Machine-learning estimates, not calculations

{"compound": "zircon (ZrSiO4)", "system": "Fe on Zr's site next to a vacancy of Zr", "method": "ML-estimated HSE06", "remark": "shallow levels aren't counted", "(-5/-6) level measured from the valence band maximum [eV]": 5.54}
{"compound": "Hf0.5Zr0.5O2 in hafnia's polar orthorhombic form, with Hf and Zr in alternate (001) planes", "system": "nearest-neighbour configuration of S occupying one O site and Li at an interstitial site", "method": "ML-HSE06", "remark": "shallow levels aren't counted", "thermodynamic +5/+3 level above the valence band [eV]": 1.42}
{"compound": "wurtzite BeO", "space_group": "P63mc", "system": "Cl interstitial beside Ge substituting for Be", "method": "ML-estimated HSE06", "remark": "shallow levels aren't counted", "transition level for -1/-3 relative to the VBM [eV]": 8.57}
{"compound": "alpha-SnO", "system": "nearest-neighbour pair of the V_O defect and the P-on-Sn substitution", "method": "ML-estimated HSE06", "remark": "shallow levels aren't counted", "ε(+1/-1) − E_V [eV]": 0.57}
{"compound": "diamond", "system": "N_C-K_i complex", "method": "estimated HSE06", "remark": "shallow levels aren't counted", "location of ε(+1/0) above the valence band edge [eV]": 2.76}
{"compound": "baddeleyite-type HfO2", "system": "B on Hf's site next to interstitial Be", "method": "estimated HSE06", "remark": "shallow levels aren't counted", "thermodynamic charge transition level (+3/+2) from the valence band [eV]": 0.21}
{"compound": "Cu2O", "space_group": "Pn-3m", "system": "complex of an extra C atom between lattice sites and an empty O lattice site at nearest-neighbour separation", "method": "estimated HSE06", "remark": "shallow levels aren't counted", "ε(+2/+1) − E_V [eV]": 0.57}
{"compound": "cubic AlAs", "system": "first-neighbour pair formed by substitutional I on the As site and one Si atom in place of a host Al atom", "method": "ML-predicted HSE06", "remark": "shallow levels aren't counted", "ε(0/-1) referenced to the valence band edge [eV]": 2.01}
{"compound": "SiGe, ordered as zinc blende (the real alloy is random)", "system": "I on Ge's site next to interstitial O", "method": "ML-predicted HSE06", "remark": "shallow levels aren't counted", "energy of the +3/+2 transition above the valence band top [eV]": 0.45}
{"compound": "4H-SiC", "system": "Cl_C-S_Si complex", "method": "ML-predicted HSE06", "remark": "shallow levels aren't counted", "ε(+1/0) above the valence band maximum [eV]": 2.57}
{"compound": "InGaZnO4", "space_group": "P2/m", "system": "first-neighbour pair formed by substitutional Sn on the In site and the Li-on-In substitution, an ordered alloy", "method": "estimated HSE06", "remark": "shallow levels aren't counted", "ε(+1/0) referenced to the valence band edge [eV]": 0.39}
{"compound": "beta-Ga2O3", "space_group": "C2/m", "system": "C_O-Se_O complex", "method": "ML-predicted HSE06", "remark": "shallow levels aren't counted", "transition level above valence band (+4/+2) [eV]": 1.93}
{"compound": "β-Si3N4", "system": "Be on the Si site beside Al in place of one Si atom", "method": "estimated HSE06", "remark": "shallow levels aren't counted", "E(-1/-2) − E_VBM [eV]": 1.47}
{"compound": "quartz-type GeO2", "system": "Cl on O's site next to Zn on Ge's site", "method": "ML-estimated HSE06", "remark": "shallow levels aren't counted", "thermodynamic charge transition level (0/-1) from the valence band [eV]": 1.87}
{"compound": "Si2N2O", "space_group": "Cmc21", "system": "P_Si-W_Si pair", "method": "ML-predicted HSE06", "remark": "shallow levels aren't counted", "E(+3/+2) − E_VBM [eV]": 1.35}
{"compound": "wurtzite AlN", "system": "Be_Al substitution next to lutetium at an aluminum site", "method": "ML-estimated HSE06", "remark": "shallow levels aren't counted", "+1/0 level, VBM-referenced [eV]": 0.21}
{"compound": "bixbyite Y2O3", "system": "As on O's site next to Ge on Y's site", "method": "estimated HSE06", "remark": "shallow levels aren't counted", "ε(+6/+4) above the valence band maximum [eV]": 0.6}
{"compound": "α-quartz SiO2", "system": "P on O's site next to interstitial O", "method": "ML-HSE06", "remark": "shallow levels aren't counted", "E(0/-1) − E_VBM [eV]": 4.72}
{"compound": "hafnon (HfSiO4)", "system": "single Al atom replacing Hf adjacent to Ta on the Si sublattice", "method": "estimated HSE06", "remark": "shallow levels aren't counted", "ε(0/-1) referenced to the valence band edge [eV]": 5.89}
{"compound": "wurtzite GaN", "system": "empty Ga lattice site adjacent to a single Be interstitial", "method": "ML-predicted HSE06", "remark": "shallow levels aren't counted", "transition level above valence band (0/-1) [eV]": 1.52}
{"compound": "monoclinic ZrO2", "system": "single F atom replacing O directly beside In substituting for Zr", "method": "estimated HSE06", "remark": "shallow levels aren't counted", "thermodynamic charge transition level (+1/0) from the valence band [eV]": 0.34}
{"compound": "diamond cubic Si", "space_group": "Fd-3m", "system": "P on the Si site next to interstitial Mn", "method": "ML-predicted HSE06", "remark": "shallow levels aren't counted", "transition level for +2/+1 relative to the VBM [eV]": 0.54}
{"compound": "rhombohedral perovskite LaAlO3", "system": "indium substituting for lanthanum next to interstitial oxygen", "method": "estimated HSE06", "remark": "shallow levels aren't counted", "transition level above valence band (+1/0) [eV]": 0.8}
{"compound": "zinc-blende GaAs", "space_group": "F-43m", "system": "N occupying one As site paired with one Ni atom in an interstitial position at nearest-neighbour distance", "method": "ML-HSE06", "remark": "shallow levels aren't counted", "position of the +1/0 level above the VBM [eV]": 0.09}